Surrogate-model predictions

surrogate r2SCAN+rVV10 predicts that tetragonal MoO2(001) grown on cubic PtAl(100) has a work of interfacial separation of 2.4 J/m².
surrogate r2SCAN+rVV10 gives rutile RuO2(100) grown on marcasite-type CuSe2(101) a work of interfacial separation of 0.6 J/m².
surrogate r2SCAN+rVV10 gives F-43m AlAs(100) on I-4 Cu2ZnSnSe4(100) a work of interfacial separation of 2.2 J/m².
surrogate r2SCAN+rVV10 gives SnO2(100) (rutile type) with a Sb(0001) overlayer (remark: this method failed a lab check: a work of adhesion's change between two substrates) a work of separation (WoS) of 0.5 J/m².
surrogate r2SCAN+rVV10 gives Ta2O5(100) (B-type pentoxide type) with a K(110) overlayer (remark: this method failed a lab check: a work of adhesion's change between two substrates) a work of separation (WoS) of 0.8 J/m².
surrogate r2SCAN+rVV10 predicts that stannite Ag2ZnSnS4(001) grown on hexagonal MoS2(0001) has a work of interfacial separation of 0.4 J/m².
surrogate r2SCAN+rVV10 predicts that hexagonal Tc(10-10) grown on C40 TaGe2(0001) has a work of interfacial separation of 4.3 J/m².
surrogate r2SCAN+rVV10 predicts that CsCl-type SmRh(111) grown on delafossite PtCoO2(0001) has a work of interfacial separation of 5.1 J/m².